crystal & functional & remark & valence band offset (K0.5Ag0.5TaO3 relative to AgTa0.5Sb0.5O3) [eV] \\
\hline
K0.5Ag0.5TaO3/AgTa0.5Sb0.5O3 on LaAlO3(001) & an ML model of a dielectric-dependent hybrid + spin-orbit coupling & this method failed a lab check & 0.0 \\